Estimates, from a fitted model

Columns: ML-estimated Debye θ [kelvins]; ML-estimated thermal conductivity [W/(m K)]
TbNi0.74P0.19Bi1.71 | 187 9.7
Ni<sub>13</sub>Ca (Fm-3c) | 435 56
EuHgCl4 | 157 0.77
Ti<sub>3</sub>Ge<sub>0.3</sub>Si<sub>0.7</sub>C<sub>2</sub> | 753 34.0
Ca3O6PtZn | 438 1.80
Sr8Al7 | 262 2.09
CoAs<sub>5</sub> | 362 4.16
SbAl<sub>2</sub> | 263 47.6